Estimates, from a fitted model

ML-estimated bandgap [electron volts]:
Se0.94Te0.06 = 1.70
Zn0.68Fe2.32O4 = 1.98
Al3.95Ti0.05B2O9 = 5.86
Cs2Zn0.2Mn0.8Se2 (No. 72) = 2.80
Ga0.58In0.42P = 2.02
Br6Cs2ISb = 1.54
AgCuSe3Zr = 0.86
BNaSe3 = 2.30